* Hf2SrO5 [Cmmm, #65]: ML-DFT (r2SCAN) (remark: without LO-TO splitting) maximum zone-center phonon frequency (no LO-TO splitting) 811 cm-1
* BiSF [P63/mmc]: ML-DFT (r2SCAN) (remark: without LO-TO splitting) maximum zone-center phonon frequency (no LO-TO splitting) 307 cm-1
* Lu10Li10O19 [Ibam, #72]: ML-DFT (r2SCAN) (remark: without LO-TO splitting) maximum zone-center phonon frequency (no LO-TO splitting) 705 cm-1
* InBiTl2S4 [C2/m, #12]: ML-r2SCAN+rVV10 (remark: without LO-TO splitting) maximum zone-center phonon frequency (no LO-TO splitting) 272 cm-1
* AcOAt [P4/nmm, #129]: ML-DFT (r2SCAN) (remark: without LO-TO splitting) maximum zone-center phonon frequency (no LO-TO splitting) 412 cm-1
* Rb7Cr7In2O17 [P-1]: ML-DFT (r2SCAN) (remark: without LO-TO splitting) maximum zone-center phonon frequency (no LO-TO splitting) 678 cm-1
* Ba2AgBiTi4O12 [Amm2]: ML-r2SCANh (remark: without LO-TO splitting) maximum zone-center phonon frequency (no LO-TO splitting) 831 cm-1
* NbSnAlO6 [C2/m, #12]: ML-r2SCAN+U (remark: without LO-TO splitting) maximum zone-center phonon frequency (no LO-TO splitting) 843 cm-1
* V3NbTm4S16 [Fdd2, #43]: ML-DFT (r2SCAN) (remark: without LO-TO splitting) maximum zone-center phonon frequency (no LO-TO splitting) 494 cm-1
* Ba2OBrF [P3m1, #156]: ML-r2SCAN+rVV10 (remark: without LO-TO splitting) maximum zone-center phonon frequency (no LO-TO splitting) 353 cm-1
* Bi5SbO20N4 [P2, #3]: ML-DFT (r2SCAN) (remark: without LO-TO splitting) maximum zone-center phonon frequency (no LO-TO splitting) 1568 cm-1
* Al2Sr3P4 [Pnma, #62]: ML-HSEsol (remark: without LO-TO splitting) maximum zone-center phonon frequency (no LO-TO splitting) 442 cm-1
* Y(OH)3 [P63/m]: ML-r2SCANh (remark: without LO-TO splitting) maximum zone-center phonon frequency (no LO-TO splitting) 3775 cm-1
* Rb3OCl [Pm-3m, #221]: ML-DFT (r2SCAN) (remark: without LO-TO splitting) maximum zone-center phonon frequency (no LO-TO splitting) 230 cm-1
* FeSrGe [P4/nmm, #129]: ML-r2SCAN+rVV10 (remark: without LO-TO splitting) maximum zone-center phonon frequency (no LO-TO splitting) 228 cm-1
* W2Si3O12 [I-43m]: ML-DFT (r2SCAN) (remark: without LO-TO splitting) maximum zone-center phonon frequency (no LO-TO splitting) 1192 cm-1
* InBaF3 [R3, #146]: ML-r2SCAN+rVV10 (remark: without LO-TO splitting) maximum zone-center phonon frequency (no LO-TO splitting) 354 cm-1
* Al2Zn4GaPoSbSe6 [P1]: ML-r2SCANh (remark: without LO-TO splitting) maximum zone-center phonon frequency (no LO-TO splitting) 361 cm-1
* GaAgSe2 [I-42d, #122]: ML-DFT (r2SCAN) (remark: without LO-TO splitting) maximum zone-center phonon frequency (no LO-TO splitting) 249 cm-1
* BiNi7Cr2O5 [Cccm, #66]: ML-DFT (r2SCAN) (remark: without LO-TO splitting) maximum zone-center phonon frequency (no LO-TO splitting) 630 cm-1
* BiCuCaPS6 [Pnma, #62]: ML-DFT (r2SCAN) (remark: without LO-TO splitting) maximum zone-center phonon frequency (no LO-TO splitting) 569 cm-1
* Ca5Ga6O14 [Cm]: ML-DFT (r2SCAN) (remark: without LO-TO splitting) maximum zone-center phonon frequency (no LO-TO splitting) 773 cm-1
* Sc2Zn2Au4S8O35 [P-3m1]: ML-hybrid DFT (HSE06) (remark: without LO-TO splitting) maximum zone-center phonon frequency (no LO-TO splitting) 1335 cm-1
* C12H13N3 [P-1]: ML-r2SCAN+rVV10 (remark: without LO-TO splitting) maximum zone-center phonon frequency (no LO-TO splitting) 3238 cm-1
* BaLa6O20Nb4 [P-1, #2]: ML-hybrid DFT (HSE06) (remark: without LO-TO splitting) maximum zone-center phonon frequency (no LO-TO splitting) 851 cm-1
* Ca2Mg2P3 [C2/m]: ML-r2SCAN+rVV10 (remark: without LO-TO splitting) maximum zone-center phonon frequency (no LO-TO splitting) 414 cm-1
* SrYInBr6 [P-31c]: ML-r2SCAN+rVV10 (remark: without LO-TO splitting) maximum zone-center phonon frequency (no LO-TO splitting) 202 cm-1
* Ti2UN [Cmmm, #65]: ML-DFT (r2SCAN) (remark: without LO-TO splitting) maximum zone-center phonon frequency (no LO-TO splitting) 600 cm-1
* Cu2VO7As [Cm, #8]: ML-DFT (r2SCAN) (remark: without LO-TO splitting) maximum zone-center phonon frequency (no LO-TO splitting) 963 cm-1
* ReSiB3P4 [P3m1]: ML-DFT (r2SCAN) (remark: without LO-TO splitting) maximum zone-center phonon frequency (no LO-TO splitting) 766 cm-1
* CeTiBi [F-43m]: ML-r2SCAN+rVV10 (remark: without LO-TO splitting) maximum zone-center phonon frequency (no LO-TO splitting) 173 cm-1
* Zn3SrO4 [P3m1, #156]: ML-DFT (r2SCAN) (remark: without LO-TO splitting) maximum zone-center phonon frequency (no LO-TO splitting) 588 cm-1